Q: What does ML-r²SCAN give for Pd2PtAl8 (space group No. 12)?
A: The plasma frequency is 5.06 eV.

Q: What does ML-r²SCAN give for YMg3Si2 (space group No. 25)?
A: The plasma frequency is 3.79 eV.

Task: estimate the ML-r²SCAN result for K3Fe3Ge4Pt2 (space group No. 87).
Answer: plasma frequency 1.62 eV

Q: What does ML-r²SCAN give for Hf3La2Rh7 (space group No. 166)?
A: The plasma frequency is 3.15 eV.

Q: What does ML-r²SCAN give for U3Al3Sn4 (space group No. 220)?
A: The plasma frequency is 1.67 eV.

Q: What does ML-r²SCAN give for Sr2Mn4Cu3Ge3Pt14 (space group No. 81)?
A: The plasma frequency is 2.66 eV.

Task: estimate the ML-r²SCAN result for Pt4AuCr5 (space group P4/mmm).
Answer: plasma frequency 3.68 eV

Q: What does ML-r²SCAN give for TcCo2Ru (space group No. 156)?
A: The plasma frequency is 3.99 eV.

Q: What does ML-r²SCAN give for ScZrRhCu (space group F-43m)?
A: The plasma frequency is 4.78 eV.

Task: estimate the ML-r²SCAN result for LaZnAg13Pt3 (space group No. 216).
Answer: plasma frequency 4.00 eV

Q: What does ML-r²SCAN give for Ca3Al14Cu3Ag (space group No. 146)?
A: The plasma frequency is 3.84 eV.

Q: What does ML-r²SCAN give for Sr3Rh7Cu2 (space group No. 166)?
A: The plasma frequency is 3.11 eV.

Q: What does ML-r²SCAN give for ScHfCu10 (space group No. 47)?
A: The plasma frequency is 4.89 eV.

Task: estimate the ML-r²SCAN result for Ca3Y3Al3Ag7 (space group No. 8).
Answer: plasma frequency 2.83 eV

Task: estimate the ML-r²SCAN result for Y2RuCu3Ni4 (space group No. 115).
Answer: plasma frequency 3.06 eV

Q: What does ML-r²SCAN give for TaSn2Sc8 (space group C2/m)?
A: The plasma frequency is 1.47 eV.